Machine-learning estimates, not calculations

| compound | symmetry | system | method | remark | result |
|---|---|---|---|---|---|
| monoclinic HfO2 | - | Ca-N pair (Ca_Hf–N_i) | ML-predicted HSE06 hybrid DFT | - | binding energy (isolated defects minus complex) for Ca_Hf^0 + N_i^3+ → (Ca_Hf–N_i)^3+ 1.04 eV |
| alpha-Al2O3 | R-3c | Be-C pair (BeAl–CAl) | estimated HSE06 hybrid DFT | shallow levels aren't counted | double acceptor level (2−/1−) above Ev 5.3 eV |
| 4H-SiC | P6_3mc | Ga-Ge pair (GaSi–GeC) | surrogate HSE06 hybrid DFT | - | binding energy (isolated defects minus complex) for Ga_Si^0 + Ge_C^1+ → (Ga_Si–Ge_C)^1+ 0.86 eV |
| monoclinic ZrO2 | P2_1/c | La-Cu pair (La_Zr–Cu_i) | ML-estimated HSE06 hybrid DFT | shallow levels aren't counted | transition level (2−/0) above Ev 4.74 eV |